Learned estimates of DFT results for known or invented materials:

ML-r²SCAN run on Mn3Al13 [R3c], Al–Mn exchange defect, charge: 0 finished: ΔE for site exchange of a nearby atom pair = 0.81 eV